| crystal | symmetry | case | functional | valence band maximum below the vacuum level [eV] |
|---|---|---|---|---|
| Rb2Y2PaTe6 | C2/m | (31-1) facet | ML-r2SCAN+rVV10 | 3.6 |